Estimates, from a fitted model

# ML-estimated Debye temperature [kelvins]; ML-estimated atomic volume [Å³]; ML-estimated shear modulus [GPa]; ML-estimated modulus of elasticity [GPa]
NdP5 = 331 21.0 32 78
GaAs0.86P0.14 = 352 22.2 48 115
AgEuGe = 217 22.7 32 79
B2NdTc2 = 358 14.46 76 196
Ti1.93Ni2Sn1.07 = 374 15.03 65 181
AgCdTb = 202 23.0 26 70
B2Ga4Pr = 379 15.71 58 144
AsCuPt = 210 15.04 32 89